Neural-network predictions for known or invented materials (not first-principles results)

Formula; Space group; System; Theory; Remark; Result
CdAgCsGeTe₄; C2/c, #15; -; ML-DFT-HSE06; -; estimated E_g 1.11 eV
gallium (Ga); R3̄m, #166; single tungsten impurity atom; ML-r2SCAN+rVV10; -; impurity solution energy relative to its pure element 1.94 eV
Th₅C₃; I4₁/amd, #141; -; ML-DFT-r2SCAN; -; ΔH_f -0.29 eV per atom
VZnBi₂O₆; Cm, #8; -; ML-r2SCAN+U; -; hole mass 6.3 m₀
MgO (100) [Fm3̄m]/TaBO₄ (100) [I4₁/amd]; -; -; ML-r2SCAN+rVV10; this method failed a lab check; work of separation 0.91 J m-2
interface of In₀.₃₁₂₅Al₀.₆₈₇₅As₀.₀₆₂₅P₀.₉₃₇₅ with AlAs₀.₁₈₇₅P₀.₈₁₂₅ on a (001) GaAs substrate; -; -; ML-HSE06+SOC; this method failed a lab check; VBM of In₀.₃₁₂₅Al₀.₆₈₇₅As₀.₀₆₂₅P₀.₉₃₇₅ relative to AlAs₀.₁₈₇₅P₀.₈₁₂₅ 0.04 eV
LaSb3Se6; P21/m; (101) surface; ML-DFT-r2SCAN; -; ionization potential 5.30 eV
non-crystalline Hf₂₃.₉Zr₁₃.₅O₃₈.₂N₂₄.₄; -; -; ML-r2SCAN+rVV10; a learned potential made the glass; E_form -2.89 eV per atom
AgZn in contact with SiGe (100); -; -; ML-r2SCAN with HSE06 band edges; this method failed a lab check; Schottky barrier to the conduction band 0.79 eV
SnNa₃RbO₄(012) slab; P1̄, #2; -; ML-DFT-r2SCAN; -; surface energy 0.56 J m-2
non-crystalline Se-Ge (12 at.% Ge, balance Se); -; -; ML-r2SCAN+D3; a learned potential made the glass; estimated energy gap excluding band tails 1.71 eV
Al₃VTi₂(100) slab; Pmmm, #47; -; ML-DFT-r2SCAN; -; surface energy 1.91 J m-2